Machine-learning estimates, not calculations

{"formula": "4H-carborundum", "case": "Cl incorporated on the C sublattice complexed with S incorporated on the Si sublattice", "xc": "ML-estimated hybrid DFT (HSE06)", "binding energy (positive if they attract) (between neutral defects) [eV]": 2.29}
{"formula": "monoclinic hafnium(IV) oxide", "sg": "#14", "case": "Mn incorporated on the Hf sublattice complexed with a Hf vacancy defect", "xc": "ML-hybrid DFT (HSE06)", "binding energy (positive if they attract) (between neutral defects) [eV]": 0.64}